Surrogate-model predictions

ML-predicted r²SCAN+rVV10 gives a K2Pt(111)/CaCrO4(110) junction an ideal work of separation of 0.48 J/m².

ML-predicted r²SCAN+rVV10 gives Pm-3m Ni3Ge(110) on Pm-3m PdCu3(110) an ideal work of separation of 4.7 J/m².